Estimated by a model fitted to DFT

compound, method, remark, work of separation W_sep [J m-2]
Ta(110) bonded to MgCO3(10−14), surrogate r2SCAN+rVV10, this method failed a lab check: a work of adhesion's change between two substrates, 0.72
TiSb2(112)/HfIr3(100) junction, surrogate r2SCAN+rVV10, -, 3.97
LaTaO4(100)/ZnSnO3(11-20) junction, surrogate r2SCAN+rVV10, -, 1.4
NiS(10-11)/HfN(100) junction, surrogate r2SCAN+rVV10, -, 2.31
monoclinic MoO2(010)/Be(0001) junction, surrogate r2SCAN+rVV10, -, 3.15
Au(001) bonded to V-terminated V3Si(001), surrogate r2SCAN+rVV10, "this method has passed no lab check, and failed one on pairs that react", 3.57
Lu(0001)/TiTc(110) junction, surrogate r2SCAN+rVV10, -, 3.72
Im-3m Li(110) on Pm-3m HfIr3(111), surrogate r2SCAN+rVV10, -, 2.84
ScSb(100)/Tc(0001) junction, surrogate r2SCAN+rVV10, -, 2.57
HfN(100)/Mg3Sb2(0001) junction, surrogate r2SCAN+rVV10, this method failed a lab check: work of separation, 1.3
PdSi(111)/TaB2(10-12) junction, surrogate r2SCAN+rVV10, -, 3.48
TaP(101)/AgGaTe2(101) junction, surrogate r2SCAN+rVV10, this method failed a lab check: work of separation, 1.56
Pnnm Bi2O2S(110) on Pc Ag2ZnSiS4(010), surrogate r2SCAN+rVV10, -, 0.57
ZrGe(001)/Cr2AlC(0001) junction, surrogate r2SCAN+rVV10, -, 3.66
GaSb(111)A/WS2(0001) junction, surrogate r2SCAN+rVV10, -, 0.3
hexagonal C(0001)/V3Si(111) junction, surrogate r2SCAN+rVV10, -, 1.46
Al(001) bonded to layered boron nitride-type BN(0001), surrogate r2SCAN+rVV10, this method failed its lab check, 0.3
R-3m RbDyO2(10-14) on F-43m InAs(110), surrogate r2SCAN+rVV10, -, 0.52
Ca(111) bonded to Nb2C(01−11), surrogate r2SCAN+rVV10, "this method has passed no lab check, and failed one on pairs that react", 2.07
monoclinic BiVO4(010)/MgTe2(100) junction, surrogate r2SCAN+rVV10, -, 0.86
Mo(110)/AlO2H(100) junction, surrogate r2SCAN+rVV10, this method failed a lab check: work of separation, 0.74
SrSn2As2(0001)/BaAg5(10-10) junction, surrogate r2SCAN+rVV10, -, 0.89
TaNi3(001)/Mg2V2O7(010) junction, surrogate r2SCAN+rVV10, this method failed a lab check: work of separation, 1.35
Cr(110) bonded to CaSnO3(001), surrogate r2SCAN+rVV10, this method failed a lab check: a work of adhesion's change between two substrates, 3.22